ML-DFT-HSE06 predicts that Co₂VTaSr₄S₁₂ in Cm has a predicted band gap of 0.84 eV.